Machine-learning estimates, not calculations

Compound & Space group & Case & Theory & Remark & Result \\
\hline
monoclinic HfO2 & P21/c & single N atom replacing O immediately neighbouring one Sc atom in place of a host Hf atom & ML-estimated HSE06 & - & binding energy (positive if they attract) (N_O(+5) + Sc_Hf(0) → N_O–Sc_Hf(+5)) 1.49 eV \\
4H-SiC & - & nearest-neighbor pair of a selenium atom occupying a carbon site and an In_C substitution & estimated HSE06 & shallow levels aren't counted & +2/+1 level relative to the VBM 0.91 eV \\
HfZrO4 & Pc & missing Hf atom beside Ca on the Zr site, an ordered alloy & ML-predicted HSE06 & - & binding energy (positive if they attract) (Ca_Zr(-2) + v_Hf(-1) → Ca_Zr–v_Hf(-3)) 0.32 eV \\
wurtzite AlN & - & Ag_Al-V_Al complex & ML-predicted HSE06 & - & complex binding energy for total charge +1 1.5 eV \\
zinc-blende GaP & - & Ge(i) in the +1 charge state & ML-HSE06 & - & rate-limiting migration barrier 0.87 eV \\
tetragonal SrTiO3 & - & Te on the O site paired with a O vacancy [0] & estimated HSE06 & - & migration energy 2.52 eV \\
GaSb & - & Ti_int carrying total charge +1, zinc-blende & ML-r2SCAN & - & migration barrier 1.32 eV \\
GaAs & F-43m & vanadium migration by the interstitial mechanism, zinc-blende, charge 0 & ML-estimated r²SCAN & - & migration barrier 1.14 eV \\
silicon & - & nearest-neighbor pair of interstitial N and substitutional Ag on the Si sublattice & ML-HSE06 & - & pair binding energy for a Fermi level at the valence band's top 1 eV \\
HfSiO4 & I41/amd & single Mn interstitial directly beside the Hf monovacancy & ML-estimated HSE06 & shallow levels aren't counted & -3/-4 thermodynamic level (from VBM) 6.83 eV \\
SiGe, ordered as zinc blende (the real alloy is random) & - & O interstitial paired with a Si atom at an interstitial site & ML-predicted HSE06 & - & binding energy (positive if they attract) (O_i(0) + Si_i(+2) → O_i–Si_i(+2)) 0.96 eV \\
bulk 2H-WSe2 & - & Mg at a site normally held by W and one P atom in place of a host W atom side by side & estimated HSE06 & - & binding energy of the complex formed via Mg_W(-1) + P_W(-1) → Mg_W–P_W(-2) 0.5 eV \\
zinc-blende CdTe & - & Ge occupying one Cd site in the first coordination shell of one C atom in place of a host Te atom & ML-predicted HSE06 & shallow levels aren't counted & 0/-2 level, VBM-referenced 1.4 eV \\
C & Fd-3m & Lu_C + V_C complex [+3], diamond-cubic & surrogate r2SCAN & - & energy barrier for diffusion (excluding formation) 8.55 eV \\
α-Al2O3 & R-3c & single O interstitial next to the Ag-on-Al substitution & surrogate HSE06 & shallow levels aren't counted & location of ε(-1/-2) above the valence band edge 2.57 eV \\
BN & P63/mmc & vacancy-assisted I on N sites (with V_N) carrying total charge +3, hexagonal & surrogate HSE06 & - & energy barrier for diffusion (excluding formation) 5.47 eV \\
InGaZnO4 & P2/m & Ag on In's site next to Y on In's site, an ordered alloy & estimated HSE06 & shallow levels aren't counted & thermodynamic charge transition level (-1/-2) from the valence band 1.4 eV \\
rutile (TiO2) & - & Mn_i interstitial beside substitutional tantalum on the titanium sublattice & ML-estimated HSE06 & - & binding energy associated with Ta_Ti(+1) + Mn_i(+2) → Ta_Ti–Mn_i(+3) -0.03 eV \\
In0.5Ga0.5As, with In and Ga in alternate (001) planes (the real alloy is mostly random) & - & N_As-V_Ga pair & ML-predicted HSE06 & shallow levels aren't counted & energy of the -2/-3 transition above the valence band top 0.58 eV \\
alpha-quartz GeO2 & P3121 & N_O-Ti_Ge pair & ML-predicted HSE06 & - & binding energy of the +2 complex 0.36 eV \\
germanium & - & S on Ge's site next to Te on Ge's site & estimated HSE06 & - & binding energy when E_F lies at the valence band's top 0.72 eV \\
Ta & - & B_Ta with a neighbouring V_Ta, bcc & ML-estimated r2SCAN & - & migration enthalpy 1.32 eV \\
ZnSe & - & P atom at an interstitial site in the +3 charge state, zinc-blende & estimated HSE06 & - & diffusion barrier 1.29 eV \\
MgO & Fm-3m & complex of a single N interstitial and the Al_Mg substitutional defect at nearest-neighbour separation & estimated HSE06 & shallow levels aren't counted & transition level above valence band (+1/0) 2.56 eV \\